A fitted model's guesses for materials that may not exist.

ML-r2SCAN+rVV10 run on WMoSe2S2 [P-3m1] (remark: without LO-TO splitting) finished: highest optical phonon frequency at Γ = 443 1/cm
ML-r2SCAN+rVV10 run on hexagonal AsCaNi [P63/mmc] (remark: without LO-TO splitting) finished: highest optical phonon frequency at Γ = 280 1/cm
ML-r2SCAN+U run on Mn2TiS6 [P-31m] (remark: without LO-TO splitting) finished: highest optical phonon frequency at Γ = 374 1/cm
ML-r2SCAN+rVV10 run on monoclinic Ba3Ge2N2 [P21/m] (remark: without LO-TO splitting) finished: highest optical phonon frequency at Γ = 624 1/cm
ML-r2SCAN+rVV10 run on rhombohedral LiC3O3N3H3Cl [R3m] (remark: without LO-TO splitting) finished: highest optical phonon frequency at Γ = 3289 1/cm
ML-r2SCAN+U run on triclinic BaCrLaO6Ti [P1] (remark: without LO-TO splitting) finished: highest optical phonon frequency at Γ = 762 1/cm
ML-HSE06 run on cubic O6Sr3W [Fm-3m] (remark: without LO-TO splitting) finished: highest optical phonon frequency at Γ = 829 1/cm
ML-r2SCAN run on tetragonal AlFe2GaIr2Ti2 [P-4m2] (remark: without LO-TO splitting) finished: highest optical phonon frequency at Γ = 347 1/cm
ML-r2SCAN0 run on rhombohedral La3O6Sc [R-3] (remark: without LO-TO splitting) finished: highest optical phonon frequency at Γ = 607 1/cm
ML-r2SCAN run on rhombohedral InLa3O6 [R-3] (remark: without LO-TO splitting) finished: highest optical phonon frequency at Γ = 559 1/cm
ML-r2SCAN run on tetragonal Al4Ge3Mg2O24Ta4 [P-4m2] (remark: without LO-TO splitting) finished: highest optical phonon frequency at Γ = 901 1/cm
ML-r2SCAN run on tetragonal Au2La3 [P42/mnm] (remark: without LO-TO splitting) finished: highest optical phonon frequency at Γ = 128 1/cm
ML-r2SCAN run on tetragonal BaMgSi [P4/nmm] (remark: without LO-TO splitting) finished: highest optical phonon frequency at Γ = 285 1/cm
ML-r2SCAN+rVV10 run on Fr3Rb6Cu3Te4Se2 [R-3c] (remark: without LO-TO splitting) finished: highest optical phonon frequency at Γ = 269 1/cm
ML-r2SCAN+rVV10 run on tetragonal Ag2GaScSe4 [I-4] (remark: without LO-TO splitting) finished: highest optical phonon frequency at Γ = 284 1/cm
ML-r2SCAN run on tetragonal F12HgMg2MnZn2 [P42/mnm] (remark: without LO-TO splitting) finished: highest optical phonon frequency at Γ = 529 1/cm
ML-r2SCAN run on trigonal AlF6GaZn [P312] (remark: without LO-TO splitting) finished: highest optical phonon frequency at Γ = 572 1/cm
ML-r2SCAN+rVV10 run on monoclinic GdI9K3Tc [C2/m] (remark: without LO-TO splitting) finished: highest optical phonon frequency at Γ = 180 1/cm
ML-r2SCAN run on orthorhombic BaLi2SbSc3Se8 [Pnma] (remark: without LO-TO splitting) finished: highest optical phonon frequency at Γ = 350 1/cm
ML-r2SCAN+rVV10 run on Cs2LiScP2 [Ibam] (remark: without LO-TO splitting) finished: highest optical phonon frequency at Γ = 373 1/cm
ML-r2SCAN+U run on Ta2VCr2NO8 [P-1] (remark: without LO-TO splitting) finished: highest optical phonon frequency at Γ = 817 1/cm
ML-r2SCAN+U run on orthorhombic CsMnNaO2 [Cccm] (remark: without LO-TO splitting) finished: highest optical phonon frequency at Γ = 538 1/cm
ML-r2SCAN+U run on trigonal NO5ScY2Zr [P31m] (remark: without LO-TO splitting) finished: highest optical phonon frequency at Γ = 703 1/cm
ML-r2SCAN+rVV10 run on orthorhombic AlK2NaP2 [Ibam] (remark: without LO-TO splitting) finished: highest optical phonon frequency at Γ = 379 1/cm
ML-r2SCAN+U run on LuRhO3 [R3c] (remark: without LO-TO splitting) finished: highest optical phonon frequency at Γ = 634 1/cm
ML-r2SCAN run on Mg2Mo3IrO11 [Pm] (remark: without LO-TO splitting) finished: highest optical phonon frequency at Γ = 849 1/cm
ML-r2SCAN run on orthorhombic PbRb2S3 [Cmc21] (remark: without LO-TO splitting) finished: highest optical phonon frequency at Γ = 345 1/cm
ML-r2SCAN+U run on monoclinic Li2O4PbV [C2/m] (remark: without LO-TO splitting) finished: highest optical phonon frequency at Γ = 677 1/cm
ML-r2SCAN+U run on Cu2NiMnO4 [P2/m] (remark: without LO-TO splitting) finished: highest optical phonon frequency at Γ = 676 1/cm
ML-r2SCAN run on La11Y [Pmm2] (remark: without LO-TO splitting) finished: highest optical phonon frequency at Γ = 123 1/cm
ML-r2SCANh run on Fe2GeCuP4 [I-4] (remark: without LO-TO splitting) finished: highest optical phonon frequency at Γ = 430 1/cm
ML-r2SCAN run on orthorhombic Gd2Mg2O5 [Pnma] (remark: without LO-TO splitting) finished: highest optical phonon frequency at Γ = 673 1/cm